| Formula | Space group | Functional | Result |
|---|---|---|---|
| Sr6ScInN6 | P6_3/m, No. 176 | ML-DFT-r2SCAN | average linear thermal expansion coefficient at room temperature 11.1 ppm/K |
| Na2Mg2P3O9N | P213 | ML-DFT-r2SCAN | total (electronic + ionic) dielectric constant 6.43 |